Learned estimates of DFT results for materials that may not exist.

formula, space group, theory, result
Cs2MgAt4, I4/mmm, ML-r2SCAN with spin–orbit coupling, energy separation of the spin-split valence bands 0.00 meV
hexagonal Na2PbO3, P63/mcm, ML-r²SCAN, polaron mass for electrons 0.42 mₑ
triclinic Pb7Cr8PoO32, P1, ML-r²SCAN, mean atomic volume 15.2 Å³ per atom
tetragonal Sc2PdAu, P4/mmm, ML-r²SCAN, Young's modulus E 103 GPa
hexagonal RbVF3, P63cm, ML-r2SCAN+U, mass per unit volume 4.04 g/cm3
monoclinic ordered LaI2.5Cl0.5, Pm, ML-r2SCAN+rVV10, estimated direct band gap 2.58 eV
hexagonal RbPbClO6, P6322, ML-r²SCAN, Poisson ratio (ν) 0.325
orthorhombic Ti5Ir6Zn, Immm, ML-r²SCAN, resistivity–mean free path product along the best axis 6.49 ×10⁻¹⁶ Ω m²